Estimates, from a fitted model

For each compound: ML-estimated m_e* [m₀]; ML-estimated formation enthalpy [eV atom⁻¹]
Cl6DyLi3 = 3.51 -2.31
CeHMoO5 = 8.6 -2.53
Pb0.88Sn0.12Se = 0.0475 -0.49
As0.13P0.87 = 0.288 -0.04
AsCdRb = 0.067 -0.48
InFeNiO4 = 2.49 -1.66
Cd1.45In1.1Pt0.0135Sn0.4365O4 = 0.191 -1.67
Sr3Si6N10 = 1.09 -1.41
H10Ho3K = 0.76 -0.56
As7Mg6Tb3 = 0.52 -1.08
BaCr2Se4 = 0.73 -1.17
BiRb3S3 = 1.33 -1.08
Co2O8P2Zn = 19.5 -2.13
Ag3HSe = 0.212 -0.01
SiZn2 = 0.288 -0.06
Mg0.69In1.7Cd0.46Sn0.15O4 = 0.247 -2.07
B2Cd3Co3S10Sr = 5.6 -0.77
Ga2Se4Te = 0.251 -0.53